amorphous Ni88Ti6La6 oxide was studied in ML-r2SCAN with HSE06's shift (remark: a learned potential made the glass; this method failed a lab check), where its estimated Tauc gap equals 4.00 eV.
Within ML-r²SCAN, a (021) slab of GaYB₄ (Pmmm, no. 47) is found to have an E_vac − E_F of 3.86 eV.
Within ML-r2SCAN+rVV10, PtY₆Te₃S₂ (C2/m, no. 12) is found to have a plasma energy of 2.19 eV.
NaClTmAs₃ (Pnma, no. 62) was studied in ML-r2SCAN+rVV10, where its bulk modulus B equals 36.8 GPa.
Within ML-HSE06 with spin–orbit coupling, the InGaSb (In fraction 0.25)/GaSb heterojunction on a (001) InP substrate (remark: this method failed a lab check) is found to have a conduction band discontinuity ΔE_c (positive if higher in the second layer) of 0.17 eV.
A (111) slab of In₁₆Rh₇Sc₆ (Fm-3m, no. 225) was studied in an ML model of the study of adsorption in HSE06 (starting from r2SCAN's structures), where its ΔE_H* (HSE06) equals -0.97 eV.
Within ML-r²SCAN, a stack with a mixed oxide of magnesium (75%) and gadolinium (25%) between amorphous SiO₂ and amorphous HfO₂ (remark: a learned potential made the glass; this method failed a lab check; the HfO2 is largely crystalline) is found to have a threshold-voltage change (ΔV_TH) of -0.375 V.
ordered CaTe₀.₅S₀.₅ (Pmmn, no. 59) was studied in ML-r2SCAN+rVV10, where its m_h* equals 0.57 m_0.
1L WSe₂ supported on V(110) was studied in ML-r2SCAN+rVV10 with HSE06 band edges (remark: this method failed a lab check), where its Schottky barrier height for electrons equals 0.82 eV.
Within ML-r2SCAN+rVV10 with HSE06 band edges, the CoAl(110)/YAlO₃(100) interface is found to have a Schottky barrier height for electrons of 3.23 eV.
Zn₂Al₁₀ZrMg₆Y₂ (P4/mmm, no. 123) was studied in ML-r²SCAN, where its formation enthalpy equals -0.22 eV/atom.
Within ML-r2SCAN+rVV10, YDy₂K₃Te₆ (C2/m, no. 12) (remark: 4f levels left out) is found to have an estimated bandgap energy of 1.63 eV.
Within ML-r2SCAN with hybrid band edges, amorphous Hf₀.₉La₀.₁O₁.₄₂N₀.₃₅ on a GaN substrate (remark: a learned potential made the glass; this method failed a lab check) is found to have an electron injection barrier of 1.39 eV.
the Tl(0001)/IrO₂(101) interface was studied in ML-r2SCAN+rVV10 (remark: this method failed a lab check), where its separation work equals 1.58 J m⁻².
Within ML-r²SCAN, PtTa₅C₄ (P6₃/mmc, no. 194) is found to have a ρ(300 K) of 56 micro-ohm cm.
Within ML-r2SCAN+rVV10, Y₄As₃S (P-43m, no. 215) is found to have a bulk modulus B of 81 GPa.
Within ML-r²SCAN, Ti3AlC2 on InAlAs2(110) is found to have an interface energy of -0.36 J m⁻².
NaKRbBP₂ (C2/m, no. 12) was studied in ML-r²SCAN, where its formation enthalpy equals -0.51 eV/atom.
Within ML-r2SCAN+rVV10, a single Ag ↔ Ga site swap in GaAgTeS (Cc, no. 9) (charge: 0) is found to have a ΔE for site exchange of a nearby atom pair of 1.47 eV.
AlZnSnNi (P4mm, no. 99) was studied in ML-r²SCAN, where its plasma energy equals 6.68 eV.
The (100) surface of MnRhPdAl (I-4m2) was studied in ML-r²SCAN, where its E_surf equals 1.86 J m⁻².
Within ML-r2SCAN+rVV10, LaCa₂Sr₃Te₆ (C2/m, no. 12) is found to have a bulk modulus B of 41.5 GPa.
Mg on AlAs(001) was studied in ML-r²SCAN, where its interface energy equals 0.09 J m⁻².
Within an ML model of the study of adsorption in HSE06 (starting from r2SCAN+rVV10's structures), a (110) slab of CsCl-type ScCo is found to have a ΔE_H* (HSE06) of -1.18 eV.